According to ML-DFT-r2SCAN, CuRhSiS4 (Imma) has a birefringence of 0.10.
According to ML-DFT-r2SCAN, Ta4CN3 (P-6m2) has a D(E_F) of 0.33 per eV per atom.
At the ML-r2SCAN+U level, SnV2O4 (I41/a) shows a specific heat c_v at 298 K of 0.48 kJ/(kg K).
According to ML-DFT-r2SCAN, Ba4Rh3NbO12 (R-3m) has a K/μ of 2.4.